amorphous Si94La6 oxynitride with 38% N
functional: ML-r2SCAN+rVV10
remark: a learned potential made the glass
dens.: 2.9 g/cc

amorphous Ni31Mn27Si29B13
functional: ML-r2SCAN
remark: a learned potential made the glass
dens.: 6.2 g/cc

non-crystalline Ta0.65Lu0.29Al0.06O2.15
functional: ML-r2SCAN+rVV10
remark: a learned potential made the glass
dens.: 8.0 g/cc

amorphous P54Al46 oxynitride with 36% N
functional: ML-r2SCAN+rVV10
remark: a learned potential made the glass
dens.: 2.9 g/cc

non-crystalline Si0.74Y0.14Al0.12OxNy (N/(N+O) = 0.62)
functional: ML-r2SCAN+rVV10
remark: a learned potential made the glass
dens.: 3.3 g/cc

non-crystalline La0.52Si0.26Pb0.22O1.52
functional: ML-r2SCAN+rVV10
remark: a learned potential made the glass
dens.: 6.1 g/cc

non-crystalline Al0.8Te0.2O1.6
functional: ML-r2SCAN+rVV10
remark: a learned potential made the glass
dens.: 3.9 g/cc

a-B22Ir6Ni20Zr52
functional: ML-r2SCAN
remark: a learned potential made the glass
dens.: 7.5 g/cc

non-crystalline Mg0.72Ti0.28O1.28
functional: ML-r2SCAN+rVV10
remark: a learned potential made the glass
dens.: 3.3 g/cc

non-crystalline Ta0.55Zr0.19Sr0.18Si0.08O2.095
functional: ML-r2SCAN+rVV10
remark: a learned potential made the glass
dens.: 6.5 g/cc

a-B23Co45Ru32
functional: ML-r2SCAN
remark: a learned potential made the glass
dens.: 8.9 g/cc

non-crystalline Te0.89Ba0.11O1.89
functional: ML-r2SCAN+rVV10
remark: a learned potential made the glass
dens.: 5.5 g/cc

non-crystalline Sn0.73Al0.14Te0.13O1.93
functional: ML-r2SCAN+rVV10
remark: a learned potential made the glass
dens.: 6.1 g/cc

non-crystalline Hf0.62Al0.26Zr0.08Si0.04OxNy (N/(N+O) = 0.16)
functional: ML-r2SCAN+rVV10
remark: a learned potential made the glass
dens.: 7.7 g/cc

non-crystalline Zr0.55Si0.45OxNy (N/(N+O) = 0.37)
functional: ML-r2SCAN+rVV10
remark: a learned potential made the glass
dens.: 4.4 g/cc

non-crystalline Si0.4Zn0.28W0.23Sn0.09O1.95
functional: ML-r2SCAN+rVV10
remark: a learned potential made the glass
dens.: 4.4 g/cc